B1 Cr1 O5 P1 [C2/c] by ML-DFT-HSE06 -> predicted energy gap 3.6 eV
C1 S2 Zr2 [P3̄m1] by ML-DFT-HSE06 -> predicted energy gap 0.2 eV
LiTbS2 [R-3m] by ML-DD-r²SCANH (remark: 4f levels left out) -> predicted energy gap 3.4 eV
K3Mg3SbP2O12 [Pmc21] by ML-DFT-HSE06 -> predicted energy gap 5.1 eV
Cs1 F2 Pu1 S1 [Cmcm] by ML-DFT-HSE06 -> predicted energy gap 2.3 eV
Ag2 S2 Te4 Zr1 [C222] by ML-DD-r²SCANH with spin-orbit coupling -> predicted energy gap 1.0 eV
gallium copper tin oxide (Ga₂Cu₁₁Sn₂O₂₀) [P2₁2₁2₁] by ML-DFT-HSE06 -> predicted energy gap 1.2 eV
Mn3In2F8 [C2/m] by ML-DFT-HSE06 -> predicted energy gap 3.8 eV
Cs₂TlAu intermetallic [I4₁/amd] by ML-GW (G0W0 from r²SCAN) -> predicted energy gap 1.0 eV
C₆H₅N₃O [P2₁/c] by ML-DFT-HSE06 -> predicted energy gap 3.8 eV
Na4SrCu3F12 [Im-3] by ML-DFT-HSE06 -> predicted energy gap 5.4 eV
Li9FeMo12SO28 [Cmmm] by ML-DFT-HSE06 -> predicted energy gap 1.4 eV
Ra2 S4 Si1 [P2₁/m] by ML-DD-r²SCANH with spin-orbit coupling -> predicted energy gap 5.0 eV
Na3 O1 Sb1 [P3̄1c] by ML-PBE0 -> predicted energy gap 1.7 eV
sodium silver scandium oxide (NaAgSc₂O₄) [P3̄m1] by ML-DFT-HSE06 -> predicted energy gap 4.1 eV
lanthanum aluminum vanadium oxide (La₃Al₂VO₉) [P3̄m1] by ML-DFT-HSE06 -> predicted energy gap 2.6 eV